{"formula": "R3̄m LiPb(112̄0) contact to Fm3̄m Cs₂GeF₆(111), lattice match 3", "xc": "ML-r2SCAN+rVV10 with HSE06 band edges", "remark": "this method failed a lab check", "electron barrier height [eV]": 1.19}
{"formula": "Pnma Ni₂Si(101) contact to Cmc2₁ Zn₂PN₃(100)", "xc": "ML-r2SCAN+rVV10 with HSE06 band edges", "remark": "this method failed a lab check", "electron barrier height [eV]": 2.19}
{"formula": "P6₃/mmc Co(0001) contact to R3̄m Bi₄Te₃(101̄4)", "xc": "ML-r2SCAN+rVV10 with HSE06 band edges", "remark": "this method failed a lab check", "electron barrier height [eV]": -0.09}
{"formula": "Pnma Ru2Si(001) on I4/mcm TlSe(110)", "xc": "ML-r2SCAN+rVV10 with HSE06 band edges", "remark": "this method failed a lab check", "electron barrier height [eV]": 0.07}
{"formula": "Pm3̄m ThRh₃(100) contact to P6₃mc CdSe(101̄0)", "xc": "ML-r2SCAN+rVV10 with HSE06 band edges", "remark": "this method failed a lab check", "electron barrier height [eV]": 0.04}
{"formula": "Pm3̄m CoGa(110) contact to Fm3̄m BaF₂(110), lattice match 3", "xc": "ML-r2SCAN+rVV10 with HSE06 band edges", "remark": "this method failed a lab check", "electron barrier height [eV]": 3.70}
{"formula": "P3̄m1 PtTe₂(0001) contact to R3̄m TlBiS₂(0001)", "xc": "ML-r2SCAN+rVV10 with HSE06 band edges", "remark": "this method failed a lab check", "electron barrier height [eV]": 0.17}
{"formula": "R3̄c Ti₂O₃(011̄2) contact to P3̄m1 SnS₂(0001)", "xc": "ML-r2SCAN+rVV10 with HSE06 band edges", "remark": "this method failed a lab check", "electron barrier height [eV]": 0.28}
{"formula": "I4/mcm Ta₂Ni(110) contact to F4̄3m ScAuSn(110)", "xc": "ML-r2SCAN+rVV10 with HSE06 band edges", "remark": "this method failed a lab check", "electron barrier height [eV]": 0.31}
{"formula": "P6₃/mmc Os(101̄0) contact to Pnma Sr₂Sn(001)", "xc": "ML-r2SCAN+rVV10 with HSE06 band edges", "remark": "this method failed a lab check", "electron barrier height [eV]": 0.36}
{"formula": "Fm3̄m ScAs(100) contact to Pa3̄ PtAs₂(100)", "xc": "ML-r2SCAN+rVV10 with HSE06 band edges", "remark": "this method failed a lab check", "electron barrier height [eV]": 0.29}
{"formula": "P6₃/mmc NbSe₂(0001) contact to Pmn2₁ Cu₂MgSiSe₄(010)", "xc": "ML-r2SCAN+rVV10 with HSE06 band edges", "remark": "this method failed a lab check", "electron barrier height [eV]": 1.61}
{"formula": "P6/mmm TiB₂(101̄2) contact to I4̄2d ZnGeAs₂(110)", "xc": "ML-r2SCAN+rVV10 with HSE06 band edges", "remark": "this method failed a lab check", "electron barrier height [eV]": 0.58}
{"formula": "Fm3̄m ZrC(100) contact to C2/m As₂Te₃(001)", "xc": "ML-r2SCAN+rVV10 with HSE06 band edges", "remark": "this method failed a lab check", "electron barrier height [eV]": 0.38}
{"formula": "Pnma Co2Si(101) on Fm-3m BaSe(100)", "xc": "ML-r2SCAN+rVV10 with HSE06 band edges", "remark": "this method failed a lab check", "electron barrier height [eV]": 0.51}
{"formula": "Fm3̄m Ag(111) contact to Cmcm CaPtO₃(011)", "xc": "ML-r2SCAN+rVV10 with HSE06 band edges", "remark": "this method failed a lab check", "electron barrier height [eV]": 1.78}
{"formula": "Fm-3m CoSi2(110) on Pnnm RuSb2(110)", "xc": "ML-r2SCAN+rVV10 with HSE06 band edges", "remark": "this method failed a lab check", "electron barrier height [eV]": -0.07}
{"formula": "I4/mmm TiH2(101) on C2/c ZrMo2O8(20-1)", "xc": "ML-r2SCAN+rVV10 with HSE06 band edges", "remark": "this method failed a lab check", "electron barrier height [eV]": 0.46}
{"formula": "Pm3̄m SrHg(110) contact to R3̄ BiI₃(0001)", "xc": "ML-r2SCAN+rVV10 with HSE06 band edges", "remark": "this method failed a lab check", "electron barrier height [eV]": -0.10}
{"formula": "Fm3̄m TiN(100) contact to I4/mmm Sr₄As₂O(001)", "xc": "ML-r2SCAN+rVV10 with HSE06 band edges", "remark": "this method failed a lab check", "electron barrier height [eV]": 0.27}
{"formula": "I4/mcm CoSn₂(101) contact to P4₂/mcm AgTaF₆(001), lattice match 3", "xc": "ML-r2SCAN+rVV10 with HSE06 band edges", "remark": "this method failed a lab check", "electron barrier height [eV]": 2.29}
{"formula": "C2/m Nb₆C₅(110) contact to C2/c Al₂Ge₂O₇(111̄), lattice match 2", "xc": "ML-r2SCAN+rVV10 with HSE06 band edges", "remark": "this method failed a lab check", "electron barrier height [eV]": 0.97}
{"formula": "I4/mcm TiSb2(110) on F-43m ZnTe(110)", "xc": "ML-r2SCAN+rVV10 with HSE06 band edges", "remark": "this method failed a lab check", "electron barrier height [eV]": 1.09}
{"formula": "I4/mmm In(110) contact to R3̄c Ga₂O₃(0001)", "xc": "ML-r2SCAN+rVV10 with HSE06 band edges", "remark": "this method failed a lab check", "electron barrier height [eV]": 1.14}